Neither calculated nor measured, every value below is a machine-learned model's estimate of what the named method would find. Some random noise has been added.

When one Be atom in place of a host Si atom at the ScGe (CrB type)/Si(110) interface (remark: an idealized interface) is treated with estimated r2SCAN, the dopant segregation energy (positive if the dopant prefers the semiconductor interior to every interface site) is -2.0 eV.
Note on OsB2 on Ge(001) with interstitial Li at the interface (remark: an idealized interface): interfacial dopant segregation energy with estimated r2SCAN is about -0.87 eV.
Estimated r2SCAN segregation energy (final minus initial energy as the dopant leaves the semiconductor interior for the best interface site) for an interstitial O atom at the Si(001) face beneath a layer of amorphous Zr0.9Y0.1O1.95 (remark: an idealized interface; a learned potential made the glass): -1.86 eV.
At the estimated r2SCAN level, the segregation energy (negative when the best interface site is more stable than a site inside the semiconductor) for a single Cu interstitial in the interfacial region of Ta5B6/Si(110) (remark: an idealized interface) is -1.4 eV.
In this work, the best-site segregation energy for a single Sc interstitial at the interface that Si(111) forms with Pd2Ge (Fe2P type) (remark: an idealized interface) at the estimated r2SCAN level is -2.3 eV.
Evaluating the interfacial segregation energy for the Te-on-Si substitution at the interface of Si(111) with an overlayer of Pt (remark: an idealized interface) with estimated r2SCAN gives about -2.3 eV.
Turning to an interstitial Ni atom sitting between the amorphous Y0.6B0.4O1.5 film and the Si(001) surface (remark: an idealized interface; a learned potential made the glass), the estimated r2SCAN interface segregation energy amounts to about 0.02 eV.
For C at an interstitial site placed at the YB12 (relaxed from COD 2310102)-on-Si(110) interface (remark: an idealized interface), estimated r2SCAN gives the solute segregation energy (energy with the dopant at its preferred interface site less that with it in the semiconductor) as -1.88 eV.
Entry for the Zr2Si/Ge(001) heterointerface hosting the H interstitial (remark: an idealized interface): estimated r2SCAN solute segregation energy (energy with the dopant at its preferred interface site less that with it in the semiconductor) = -1.2 eV.
Estimated r2SCAN interfacial segregation energy (energy at the preferred interface site, taking the semiconductor interior as zero) for the Cu_i defect located at the Ge(001)/La3Se4 boundary (remark: an idealized interface): -1.42 eV.
The estimated r2SCAN number for the interfacial segregation energy of vanadium at an interstitial site at the boundary between SiGe(001) and a film of NiGa (remark: an idealized interface) is -1.9 eV.
Next is Pd at an interstitial site sitting between the WSi2 film and the Si(001) surface (remark: an idealized interface), where estimated r2SCAN puts the bulk-to-interface segregation energy at about -1.9 eV.
Within the estimated r2SCAN approximation, the minimum segregation energy (interface minus semiconductor interior, at the most favourable site) for an extra Mn atom between lattice sites located at the Si(001)/Zr5Ge3 boundary (remark: an idealized interface) takes the value -3.0 eV.
Note on P occupying one Si site located at the Si(110)/TaGe2 boundary (remark: an idealized interface): segregation energy (best interface site versus semiconductor bulk, negative values favour pile-up) with estimated r2SCAN is -1.6 eV.
With estimated r2SCAN, the bulk-to-interface transfer energy (dopant energy at the best interface site minus that in the semiconductor) for a single Cl interstitial at the buried interface of amorphous Al0.6Si0.4O1.7-covered Si(001) (remark: an idealized interface; a learned potential made the glass) is -1.5 eV.
The minimum segregation energy (interface minus semiconductor interior, at the most favourable site) that estimated r2SCAN assigns to an extra Pt atom between lattice sites at the interface of amorphous SnO2 on Si(001) (remark: an idealized interface; a learned potential made the glass) is about -0.5 eV.
In estimated r2SCAN, the segregation energy associated with N at a site normally held by Si at the Hf3Ge2/Si(001) interface (remark: an idealized interface) is -2.5 eV.
